Machine-learning estimates, not calculations

We ran estimated HSE on a defect pair of a substitutional Ni impurity at the Hf site and a substitutional C impurity at the O site in monoclinic hafnium dioxide and found that its binding energy of the complex (($\mathrm{C_{O}}$–$\mathrm{Ni_{Hf}}$)′′ formed from $\mathrm{C_{O}}^{×}$ + $\mathrm{Ni_{Hf}}$′′, energy cost of separating the pair) is 1.36 eV. We ran ML-HSE on interstitial C next to interstitial F in alpha-quartz SiO2 (P3221) (remark: shallow levels aren't counted) and found that its acceptor ionization energy (0/1-) is 4.89 eV. When vacancy-assisted diffusion of substitutional Cd on Si sites in diamond-cubic elemental silicon (No. 227) (q = -2) is calculated with estimated HSE, the migration barrier is 1.83 eV. When F on N's site next to Y on Ga's site in wurtzite GaN (P63mc) is calculated with estimated HSE, the binding energy of the complex (($\mathrm{F_{N}}$–$\mathrm{Y_{Ga}}$)$^{••}$ formed from $\mathrm{F_{N}}^{••}$ + $\mathrm{Y_{Ga}}^{×}$, energy cost of separating the pair) is 0.51 eV. When a defect pair of a substitutional Y impurity at the Zn site and a substitutional C impurity at the Zn site in wurtzite zinc(II) oxide is calculated with ML-HSE, the binding energy of the complex (neutral pair from neutral constituents, energy cost of separating the pair) is 0.81 eV. When a defect pair of a Be interstitial and a substitutional N impurity at the O site in θ-aluminium oxide (No. 12) is calculated with surrogate HSE, the binding energy of the complex (neutral pair from neutral constituents, energy cost of separating the pair) is 3.16 eV. When vacancy-assisted diffusion of substitutional P on Al sites in wurtzite aluminium nitride (No. 186) (q = -1) is calculated with ML-HSE, the migration barrier is 3.67 eV. We ran ML-predicted r²SCAN on O migration by the vacancy mechanism in SiC (P63mc) (4H, on Si's site, paired with a vacancy of Si, charge +2) and found that its migration barrier is 7.25 eV. When a defect pair of a Cr interstitial and a substitutional La impurity at the Zr site in monoclinic zirconium oxide is calculated with ML-estimated HSE, the binding energy of the complex (Fermi energy at the conduction band edge, energy cost of separating the pair) is 0.15 eV. When B on Zr's site next to Zn on Si's site in ZrSiO4 (I41/amd) is calculated with ML-HSE, the binding energy of the complex (($\mathrm{B_{Zr}}$–$\mathrm{Zn_{Si}}$)′ formed from $\mathrm{B_{Zr}}$′ + $\mathrm{Zn_{Si}}^{×}$, energy cost of separating the pair) is 1.45 eV. When diffusion of interstitial Mo in bixbyite indium sesquioxide (No. 206) (q = +3) is calculated with ML-r²SCAN, the migration barrier is 1.64 eV. We ran ML-estimated HSE on a defect pair of a N interstitial and a substitutional Ba impurity at the W site in 2H-tungsten(IV) selenide (No. 194) and found that its binding energy of the complex (($\mathrm{Ba_{W}}$–$\mathrm{N_{i}}$)$^{×}$ formed from $\mathrm{Ba_{W}}$′ + $\mathrm{N_{i}}^{•}$, energy cost of separating the pair) is 1.62 eV. When a defect pair of a substitutional N impurity at the Te site and a substitutional Ge impurity at the Zn site in sphalerite zinc telluride is calculated with estimated HSE (remark: shallow levels aren't counted), the (1+/1-) CTL above the VBM is 1.11 eV. We ran surrogate HSE on a defect pair of a N interstitial and a lattice vacancy in carbon (C) (No. 227) (remark: shallow levels aren't counted) and found that its (1+/0) CTL above the VBM is 1.21 eV. When a defect pair of a Be interstitial and a missing Hf atom in hafnium zirconate (HfZrO$_4$) (No. 7) (an ordered alloy) is calculated with ML-estimated HSE, the binding energy of the complex (($\mathrm{V_{Hf}}$–$\mathrm{Be_{i}}$)$^{•}$ formed from $\mathrm{V_{Hf}}$′ + $\mathrm{Be_{i}}^{••}$, energy cost of separating the pair) is 2.29 eV.